Estimates, from a fitted model

ML-estimated bandgap [eV]:
AlAs₀.₉₉₄N₀.₀₀₆, 2.14
DyCa₀.₈Mg₀.₂AsO, 1.89
F₂.₁Pr₀.₀₀₅₃Sr₀.₉, 6.91
SbH5CI1.68Br1.32N2, 2.02
La₀.₀₆Ca₀.₉₄MnO₃, 1.47
Li₀.₁Na₀.₉MnTaO₄, 3.08
K₂W₀.₀₈Mo₁.₉₂Se₂O₁₁, 3.29
Ca₂NiMoO₆, 1.96
CsEuFeS₃, 1.19
Ca₀.₉₅Sr₀.₀₅Ru₂O₆, 0.37
Ag₀.₉₄Au₀.₀₆P₂, 1.27
Sr₀.₉Ba₀.₁CrO₄, 2.49
RbCd₂BO₃Cl₂, 4.89
KY(Mn₂O₅)₂, 1.43
Ga₀.₉In₀.₁As₀.₁₃₄Sb₀.₈₆₆, 0.61
Na₂Be₄Cr₄O₁₁, 3.01